Provenance: each value below was estimated by a machine-learned model emulating the named method, and none was calculated or measured. Some random noise has been added.

The interface segregation energy (lowest-energy interface site minus semiconductor bulk site) that ML-predicted DFT-r2SCAN assigns to the W interstitial where Ge0.3Si0.7O2 meets Si(001) (remark: an idealized interface; a learned potential made the glass) is -1.84 eV.
The short answer is that the ML-predicted DFT-r2SCAN interfacial segregation energy (energy at the preferred interface site, taking the semiconductor interior as zero) for P on the Si sublattice at the buried interface of LaH2-covered Si(111) (remark: an idealized interface) is -0.96 eV.
Evaluating the energy of segregation (dopant at the optimal interface site minus dopant in the semiconductor) for an interstitial Cr atom at the interface of Si(001) with an overlayer of Hf3Ge2 (remark: an idealized interface) with ML-predicted DFT-r2SCAN gives -2.0 eV.
With exchange and correlation described by ML-predicted DFT-r2SCAN, the energy of segregation (dopant at the optimal interface site minus dopant in the semiconductor) for a substitutional B atom placed at the V3Ge-on-SiGe(110) interface (remark: an idealized interface) is -0.8 eV.
According to ML-predicted DFT-r2SCAN, the minimum segregation energy (interface minus semiconductor interior, at the most favourable site) for an interface between BeAu and Si(001) containing a single Ru interstitial (remark: an idealized interface) equals -1.8 eV.
Applied to the B-on-Si substitution at the interface that Si(001) forms with In0.8Nb0.2O1.7 (remark: an idealized interface; a learned potential made the glass), ML-predicted DFT-r2SCAN gives the segregation energy (minimum dopant energy over interface sites minus its energy within the semiconductor) as -0.5 eV.
What does ML-predicted DFT-r2SCAN give for the best-site segregation energy of interstitial Li at the SiGe(110) face beneath a layer of GdSi (remark: an idealized interface)? 0.0 eV.
Within the ML-predicted DFT-r2SCAN approximation, the segregation energy (dopant energy at the best interface site minus that inside the semiconductor) for YZn (relaxed from COD 1541248) on Si(110) with C on the Si sublattice at the interface (remark: an idealized interface) takes the value -0.8 eV.
